Estimates only: a machine-learned model predicted what each named method would give, and no value below is a calculation or measurement. Some random noise has been added.

With the ML-predicted HSE06 functional, the binding energy (cost of moving the two defects far apart, all species neutral) for the antimony-on-S substitution paired with a single chlorine adatom at nearest-neighbour distance in 1L MoS2 works out to 1.01 eV.
Using ML-predicted HSE06, we find that the pair binding energy for neutral pair from neutral constituents (positive = bound) for In<sub>C</sub>–Hf<sub>i</sub> in C (No. 227) is 5.30 eV.
Based on ML-predicted HSE06, the binding energy of the complex (neutral pair from neutral constituents, positive = bound) for Al on Sn's site next to interstitial B in alpha-SnO (P4/nmm) is estimated at -0.1 eV.
For a system consisting of the Pt_i–V_W center in 2H-WSe2, the ML-predicted HSE06 binding energy of the complex (positive if bound) for neutral pair from neutral constituents is 3.6 eV.
